The numbers that follow are not calculations or measurements: all are machine-learned estimates of what the specified method would give. Some random noise has been added.

Note that the ML-estimated r2SCAN work of separation (relaxed separated slabs minus the joined interface, per unit area, with the impurity on its preferred side) for an overlayer of RuAl(110) on β-gallia-type Al2O3(100) with Si impurities at 1.0e15 cm⁻² at the buried interface (remark: not checked against measurements) is 0.0 J/m².
Entry for the Cr(110)/N-ended TaN(11-21) (ε-TaN structure) junction incorporating 10.0 atoms/nm² of F (remark: not checked against measurements): ML-estimated r2SCAN relaxed work of separation = 0.94 J/m².
Our ML-estimated r2SCAN+rVV10 estimate of the interfacial work of separation for the Mo(110)/Ti-ended TiB2(0001) (aluminium diboride structure) interface with B impurities at 1.1e15 cm⁻² (remark: this method has passed no lab check, and failed one on pairs that react) is 5.7 J/m².
Based on ML-estimated r2SCAN, the relaxed film-substrate work of separation for Ni(001) on rock salt-type TiN(001) with 6.2 atoms of Cl per square nanometre where the two meet (remark: not checked against measurements) is estimated at 0.5 J/m².
The relaxed separation work (lower of the values for leaving the impurity on the film or on the substrate) that ML-estimated r2SCAN assigns to an interface holding 8.9e14 atoms/cm² of N between Bi(0001) and C49-type TiSi2(010) (remark: not checked against measurements) is 0.6 J/m2.
Modelling the K(110)/B-ended Ta2B(001) (CuAl2 structure) junction incorporating 12.0 atoms of Cl per square nanometre (remark: this method has passed no lab check, and failed one on pairs that react) with ML-estimated r2SCAN+rVV10, one finds that the film-substrate work of separation (including relaxation, with the impurity remaining on the surface where it is more stable) is 0.54 J/m2.
ML-estimated r2SCAN+rVV10 relaxed work of separation (impurity left on the energetically preferred surface) for NiAl(110) bonded to TaN(11-20) (ε-TaN structure) with 8.6e14 C atoms per square centimetre in between (remark: this method has passed no lab check, and failed one on pairs that react): 1.5 J/m2.
ML-estimated r2SCAN | Au(111) on O-ended delafossite-type PtCoO2(0001) with S at a coverage of 0.57 ML trapped beneath the film (remark: not checked against measurements) | work of separation after relaxation | about 0.60 J/m2
Result for the NiAl(110)/anti-CdI2-type Ta2C(01-11) boundary decorated with 13.6 atoms/nm² of F (remark: not checked against measurements), ML-estimated r2SCAN level, relaxed film-substrate work of separation: 0.7 J/m2.
The ML-estimated r2SCAN result for the relaxed separation work (lower of the values for leaving the impurity on the film or on the substrate) of Cu(001) on Al2O3(0001) (corundum structure) with C at a dose of 3.4e14 cm^-2 between them (remark: not checked against measurements) is 1.0 J/m².
Property: impurity-modified work of separation; system: the Pd(111)/BeO(10-10) (wurtzite structure) junction incorporating 8.5e14 Al atoms per square centimetre (remark: not checked against measurements); ML-estimated r2SCAN value: 0.48 J/m2.
ML-estimated r2SCAN puts the relaxed work of separation (impurity left on the energetically preferred surface) for Pt(111) on fluorite-type CeO2(111) with F at a coverage of 0.15 ML where the two meet (remark: not checked against measurements) at about 1.0 J/m2.
The table lists the ML-estimated r2SCAN relaxed work of adhesion for Ni(111)/rhombohedral trifluoride-type AlF3(11-20) with O impurities at 2.9e14 cm⁻² between film and substrate (remark: not checked against measurements) as about 0.53 J/m².
Evaluating the work of separation after relaxation for an overlayer of Pd(111) on SiO2(101) (α-cristobalite structure) with N at a dose of 6.1e14 cm^-2 at the buried interface (remark: not checked against measurements) with ML-estimated r2SCAN gives 0.1 J/m2.
The table lists the ML-estimated r2SCAN+rVV10 relaxed work of separation (impurity left on the energetically preferred surface) for Ag(001) deposited over 8.1e14 B atoms per square centimetre on TaSi2(0001) (C40 structure) (remark: this method has passed no lab check, and failed one on pairs that react) as about 1.90 J/m2.
